{"formula": "CaCuSF", "sg": "P4/nmm", "xc": "ML-r²SCAN", "remark": "without LO-TO splitting", "top optical phonon [cm-1]": 367}
{"formula": "Ti7Ca2S8O8", "sg": "No. 148", "xc": "ML-r²SCAN", "remark": "without LO-TO splitting", "top optical phonon [cm-1]": 685}
{"formula": "clinobarylite (Be2BaSi2O7)", "xc": "ML-r2SCAN+rVV10", "remark": "without LO-TO splitting", "top optical phonon [cm-1]": 1092}
{"formula": "Tl3NaKCl5", "sg": "No. 12", "xc": "ML-r2SCAN+rVV10", "remark": "without LO-TO splitting", "top optical phonon [cm-1]": 200}
{"formula": "Sn11Ca2Sr7O30", "sg": "No. 8", "xc": "ML-r²SCAN", "remark": "without LO-TO splitting", "top optical phonon [cm-1]": 732}
{"formula": "SnPtSe", "sg": "No. 29", "xc": "ML-r²SCAN", "remark": "without LO-TO splitting", "top optical phonon [cm-1]": 215}
{"formula": "Ag2CuCoO6", "sg": "No. 166", "xc": "ML-r²SCAN", "remark": "without LO-TO splitting", "top optical phonon [cm-1]": 633}
{"formula": "Ga2Lu2O7", "sg": "No. 227", "xc": "ML-r2SCAN+U", "remark": "without LO-TO splitting", "top optical phonon [cm-1]": 724}
{"formula": "sodium calcium phosphate", "sg": "No. 2", "xc": "ML-r2SCAN+U", "remark": "without LO-TO splitting", "top optical phonon [cm-1]": 1105}
{"formula": "Al6NaBO11", "sg": "No. 23", "xc": "ML-r²SCAN", "remark": "without LO-TO splitting", "top optical phonon [cm-1]": 1052}
{"formula": "Ca3PAs", "sg": "No. 62", "xc": "ML-r²SCAN", "remark": "without LO-TO splitting", "top optical phonon [cm-1]": 307}
{"formula": "InCu2Ca2S5", "sg": "No. 12", "xc": "ML-r²SCAN", "remark": "without LO-TO splitting", "top optical phonon [cm-1]": 334}
{"formula": "RbC9", "sg": "No. 194", "xc": "ML-r²SCAN", "remark": "without LO-TO splitting", "top optical phonon [cm-1]": 1428}
{"formula": "InCuTeS", "sg": "No. 9", "xc": "ML-HSEsol", "remark": "without LO-TO splitting", "top optical phonon [cm-1]": 303}
{"formula": "Cd3Se2S", "sg": "P3m1", "xc": "ML-r2SCAN+rVV10", "remark": "without LO-TO splitting", "top optical phonon [cm-1]": 272}
{"formula": "VMn5P2S11", "sg": "No. 43", "xc": "ML-r2SCAN+rVV10", "remark": "without LO-TO splitting", "top optical phonon [cm-1]": 516}